Estimates only: a machine-learned model predicted what each named method would give, and no value below is a calculation or measurement. Some random noise has been added.

Going by ML-predicted HSE06, the total cluster binding energy for the vacancy-dopant cluster Be3ZnV in Ge (remark: all defects neutral) should be 2.8 eV.
At the ML-predicted HSE06 level, the E_bind (energy cost of separating the pair) for neutral defects for the V_Ge-Se_Ge associate in zinc-blende Si₀.₅Ge₀.₅ (an ordered alloy) is about 2.6 eV.
As for the complex formed when an extra O atom between lattice sites joins a vacancy whose nearest neighbours include three As in α-Ge (remark: all defects neutral), the stepwise interstitial binding energy with ML-predicted HSE06 comes out at about 0.6 eV.
Within the ML-predicted HSE06 approximation, the binding energy of the complex (> 0 is attractive) for neutral pair from neutral constituents for interstitial Pt adjacent to substitutional Mg in α-germanium takes the value 1.76 eV.
The predicted binding energy (positive if they attract) (between neutral defects) for Bi_Ge–Hf_Si in zincblende SiGe (alloy in an ordered configuration), using ML-predicted HSE06, is 1.5 eV.
The ML-predicted HSE06 value of the pair binding energy for neutral defects (isolated defects minus complex) for the Re-Sc pair (ReSi–ScSi) in zinc blende Si0.5Ge0.5 (long-range-ordered alloy) is about 0.53 eV.
For the defect in α-Ge made by adding Zr at an interstitial site to a cluster of three C substituted next to a vacancy, the sequential binding energy (energy with which the preformed neutral cluster holds one further neutral interstitial) expected from ML-predicted HSE06 is about 6.2 eV.
For a monovacancy with one N and one Be substituted in its first shell in α-germanium, ML-predicted HSE06 gives the overall cluster binding energy (all species neutral, positive when more stable than the fully separated parts) as 2.0 eV.
Going by ML-predicted HSE06, the total complex binding energy (summed formation energies of the neutral constituents minus that of the neutral cluster) for a vacancy whose nearest neighbours include one In and two C in elemental silicon-I should be 2.7 eV.
ML-predicted HSE06 | a complex of Pd at an interstitial site and a Cd substitutional in α-Ge | binding energy E$_b$ for neutral pair from neutral constituents (positive means attraction) | about 1.2 eV
The entry for the Au_i defect held at a vacancy decorated with two P on adjacent substitutional sites in diamond-cubic Ge (Fd-3m) (remark: all defects neutral) records the ML-predicted HSE06 incremental interstitial binding energy as about 4.45 eV.
For the Pd interstitial held at the vacancy-centred N4V cluster in Si-I, the ML-predicted HSE06 attachment energy (one extra neutral interstitial joining a neutral cluster, positive if bound) is 0.4 eV.
